Machine-learning estimates for known or invented materials (not simulated directly).

La2RhAu2 in C2/m was studied in ML-DFT-r2SCAN, where its plasma energy ħω_p equals 2.79 eV.
NiPt3 in R3m, rhombohedral was studied in ML-DFT-r2SCAN, where its plasma energy ħω_p equals 6.63 eV.
Within ML-DFT-r2SCAN, Pd3Cu2Se in P4132, cubic is found to have a plasma energy ħω_p of 2.28 eV.
Within ML-DFT-r2SCAN, Nb5V3Zn4Co3Ru9 in R-3m, rhombohedral is found to have a plasma energy ħω_p of 2.45 eV.